## Fr4CaMg3F12 (space group R-3m)
ML-DFT (r2SCAN) results
remark: without LO-TO splitting
top optical phonon: 502 cm-1

## FrPd2S3 (space group R-3m)
ML-r²SCAN+rVV10 results
remark: without LO-TO splitting
top optical phonon: 358 cm-1

## CdIn2GeAs4 (space group I-42m)
ML-r²SCAN+rVV10 results
remark: without LO-TO splitting
top optical phonon: 261 cm-1

## BaSrBiSbO6 (space group R3)
ML-DFT (r2SCAN) results
remark: without LO-TO splitting
top optical phonon: 683 cm-1

## TiCrSbO6 (space group P4_2nm)
ML-r²SCAN+U results
remark: without LO-TO splitting
top optical phonon: 799 cm-1

## K2SnAs2 (space group Ibam)
ML-r²SCANh results
remark: without LO-TO splitting
top optical phonon: 236 cm-1

## GaSbS4 (space group P2/m)
ML-r²SCAN+rVV10 results
remark: without LO-TO splitting
top optical phonon: 363 cm-1

## Na(Hf4H4N2)(NO2) (space group C2/c)
ML-r²SCAN+rVV10 results
remark: without LO-TO splitting
top optical phonon: 1875 cm-1

## CoZrSe2 (space group P-3m1)
ML-DFT (r2SCAN) results
remark: without LO-TO splitting
top optical phonon: 242 cm-1

## MoNiP2 (space group P6_3/mmc)
ML-DFT (r2SCAN) results
remark: without LO-TO splitting
top optical phonon: 433 cm-1

## TiGaBi4S (space group Pbcm)
ML-r²SCAN+rVV10 results
remark: without LO-TO splitting
top optical phonon: 340 cm-1

## PbHf3O8 (space group I-42m)
ML-DFT (r2SCAN) results
remark: without LO-TO splitting
top optical phonon: 689 cm-1

## NBr3 (space group P4/nnc)
ML-r²SCAN+rVV10 results
remark: without LO-TO splitting
top optical phonon: 1160 cm-1

## HfGe2O6 (space group Pbcn)
ML-DFT (r2SCAN) results
remark: without LO-TO splitting
top optical phonon: 837 cm-1

## CaAgScTe3 (space group Cmcm)
ML-r²SCAN+rVV10 results
remark: without LO-TO splitting
top optical phonon: 211 cm-1

## MgCuP2O7 (space group I4/mmm)
ML-PBEsol+U results
remark: without LO-TO splitting
top optical phonon: 1199 cm-1

## PbMg4O8 (space group R-3m)
ML-r²SCAN+U results
remark: without LO-TO splitting
top optical phonon: 751 cm-1

## Ni3MgRh2O9 (space group P6_3/mmc)
ML-DFT (r2SCAN) results
remark: without LO-TO splitting
top optical phonon: 689 cm-1

## SnSO4 (space group P2/m)
ML-r²SCAN+rVV10 results
remark: without LO-TO splitting
top optical phonon: 1149 cm-1

## Ge2MnF6 (space group P4_2/mnm)
ML-r²SCAN+U results
remark: without LO-TO splitting
top optical phonon: 475 cm-1

## CuSnVO4 (space group Cmcm)
ML-DFT (r2SCAN) results
remark: without LO-TO splitting
top optical phonon: 790 cm-1

## RuCu3 (space group Cmmm)
ML-DFT (r2SCAN) results
remark: without LO-TO splitting
top optical phonon: 273 cm-1

## C18H17N3O (space group P21)
ML-DFT (r2SCAN) results
remark: without LO-TO splitting
top optical phonon: 3225 cm-1

## Zn2TeSe (space group P-4m2)
ML-HSEsol results
remark: without LO-TO splitting
top optical phonon: 206 cm-1